Surrogate-model predictions

According to estimated HSE06, the nearest-neighbour pair of substitutional Lu on the Si site and substitutional P on the C site in 4H-SiC has a binding energy associated with Lu_Si(-1) + P_C(+1) → Lu_Si–P_C(0) of 0.47 eV.

At the ML-HSE06 level, the N_i defect and a single Sr atom replacing Ge side by side in quartz-type GeO2 shows a complex binding energy for total charge +1 of 2.44 eV.